These calculated values have been blurred a little, so none is exact.

In the approximate r2SCAN description of Mg in the Mo matrix (T = 450 K), the segregation energy at the deepest site is -0.66 eV.
The approximate r2SCAN+rVV10 result for the unrelaxed work of separation of 1L-WSSe (Se side down)/Pd(111) is about 0.79 J/m².
Approximate r2SCAN puts the transition level above valence band (+1/0) for B on N's site next to Mg on B's site in h-BN (P63/mmc) at 2.2 eV.
The approximate HSE06 value of the metastable transition level above valence band (+2/+1) for Si_B–H_i in cubic BN is about 3.1 eV.
The predicted segregation energy at the deepest site for Ba in the W matrix (T = 450 K), using approximate r2SCAN, is -3.87 eV.
Using approximate r2SCAN+rVV10 with HSE06 band edges, we find that the hole barrier from the lower sheet into the upper for 1L-SnSe2/1L-BiTeI (remark: this method failed a lab check: barrier for holes) is 0.57 eV.
With approximate r2SCAN, the upper bound on the migration barrier (in all three dimensions) for V_Ga-mediated Hf_Ga diffusion in GaN (doubly negative) is 2.65 eV.
Approximate HSE06 with spin–orbit coupling puts the hole barrier from the first layer into the second for the CdS0.1875Se0.8125/ZnTe interface on ZnTe(001) at -0.81 eV.
In this work, the metastable transition level below conduction band (0/-1) for N_P–Te_P in GaP (remark: the host may rearrange around N_P–Te_P(-1)) at the approximate HSE06 level is -0.08 eV.
The approximate HSE06 data give the binding energy (positive if they attract) (Cl_C(+1) + vanadium_Si(-1) → Cl_C–vanadium_Si(0)) for Cl on C's site next to vanadium (V, which isn't a vacancy) on Si's site in 4H-SiC (P63mc) as about 2.15 eV.
